Ir8Ta2Si (P4/mmm) / ML-r2SCAN / modulus of elasticity in shear: 193 GPa